Output of a DFT surrogate for possibly hypothetical materials (not simulated directly).

1. triclinic ordered MoTe0.5S3.5 (P1, triclinic), (100) face: ML-r2SCAN+rVV10 ionisation energy 5.5 eV
2. rhombohedral AgPaO3 (R-3c, rhombohedral), (01-12) face: ML-DFT-r2SCAN ionisation energy 5.7 eV
3. monoclinic ReI3 (P21/m, monoclinic), (30-1) face: ML-r2SCAN+rVV10 ionisation energy 5.6 eV
4. cubic Ca2PoSnO6 (Fm-3m, cubic), (211) face: ML-DFT-r2SCAN ionisation energy 5.1 eV
5. triclinic C16H16N4O4 (P-1, triclinic), (11-2) face: ML-DFT-r2SCAN ionisation energy 5.7 eV
6. monoclinic LuBBr3ClO (C2/c, monoclinic), (001) face: ML-r2SCAN+rVV10 ionisation energy 7.5 eV
7. orthorhombic GdScAl2O6 (Pmc21, orthorhombic), (021) face: ML-r2SCAN+rVV10 ionisation energy 6.5 eV
8. orthorhombic NaLi2AsO4 (Pmn21, orthorhombic), (210) face: ML-DFT-r2SCAN ionisation energy 6.4 eV
9. Cs4KVPO4F8 (Pmm2), (110) surface: ML-DFT-r2SCAN ionisation energy 4.2 eV
10. monoclinic YNbO4 (P21/c, monoclinic), (001) face: ML-DFT-r2SCAN ionisation energy 6.7 eV
11. Cs3Nb2O8 (P-1), (001) surface: ML-r2SCAN+rVV10 ionisation energy 4.8 eV
12. Ca40CdZn7N32 (Imm2), (010) surface: ML-DFT-r2SCAN ionisation energy 2.6 eV
13. hexagonal PrZn3P3 (P63/mmc, hexagonal), (10-10) face: ML-DFT-r2SCAN (remark: 4f levels left out) ionisation energy 4.5 eV
14. tetragonal Zn5B2S8 (I-4m2, tetragonal), (001) face: ML-r2SCAN+rVV10 ionisation energy 5.9 eV
15. orthorhombic YMoO3 (Pnma, orthorhombic), (001) face: ML-r2SCAN+U ionisation energy 4.4 eV
16. trigonal MgBeTe2 (P3m1, trigonal), (10-12) face: ML-r2SCAN+rVV10 ionisation energy 5.6 eV
17. orthorhombic RbMoTcO7 (Cmc21, orthorhombic), (010) face: ML-r2SCAN+U+rVV10 ionisation energy 6.6 eV
18. CuInSe2 (I-42d), (110) surface: ML-DFT-r2SCAN ionisation energy 5.1 eV
19. monoclinic MgPtO2(OH)2 (C2/m, monoclinic), (100) face: ML-r2SCAN+rVV10 ionisation energy 4.6 eV
20. trigonal ScSi2O6 (P3, trigonal), (10-10) face: ML-DFT-r2SCAN ionisation energy 7.5 eV
21. cubic GeS (Fm-3m, cubic), (110) face: ML-DFT-r2SCAN ionisation energy 4.6 eV
22. orthorhombic BiFeO3 (Pnma, orthorhombic), (100) face: ML-DFT-r2SCAN ionisation energy 5.5 eV
23. tetragonal ZnInGaCN4 (I-4, tetragonal), (110) face: ML-DFT-r2SCAN ionisation energy 5.4 eV
24. orthorhombic Cs2AgTaS4 (Fddd, orthorhombic), (001) face: ML-r2SCAN+rVV10 ionisation energy 4.8 eV